Surrogate-model predictions

ML-predicted HSE06 hybrid DFT run on SiO2 (P3221), H migration by the interstitial mechanism, α-quartz, charge -1 finished: migration barrier = 0.85 eV
ML-predicted HSE06 hybrid DFT run on 4H-SiC (P6_3mc), pair made of a vanadium-for-carbon substitution and iron at an interstitial site (remark: shallow levels aren't counted) finished: transition level ε(+/0) measured from the VBM = 2.17 eV
ML-HSE06 hybrid DFT run on hexagonal GaN, pair made of a silver-for-gallium substitution and a manganese-for-gallium substitution (AgGa–MnGa) (remark: shallow levels aren't counted) finished: transition level ε(2+/+) measured from the VBM = 0.05 eV
ML-predicted HSE06 hybrid DFT run on C-type Y2O3, pair made of a fluorine-for-oxygen substitution and an iron-for-yttrium substitution (FO–FeY) (remark: shallow levels aren't counted) finished: donor ionization energy (+/0) = 2.98 eV
ML-predicted HSE06 hybrid DFT run on ceria (CeO2) (Fm-3m, No. 225), Fe substitutional on Ce neighboring the F interstitial finished: binding energy (isolated defects minus complex) for E_F = E_v + E_g/2 = 0.53 eV
ML-r2SCAN meta-GGA run on BAs (F-43m), Hf migration by the vacancy mechanism, zinc-blende, on B's site, paired with a vacancy of B, charge 0 finished: migration barrier = 4.04 eV
estimated HSE06 hybrid DFT run on alpha-Ge, pair made of a substitutional silicon atom and iron at an interstitial site (Si_Ge–Fe_i) finished: binding energy (isolated defects minus complex) for neutral pair from neutral constituents = 0.09 eV
ML-predicted r2SCAN meta-GGA run on TaC (Fm-3m), Be migration by the vacancy mechanism, rock-salt, on Ta's site, paired with a vacancy of Ta finished: migration barrier = 4.35 eV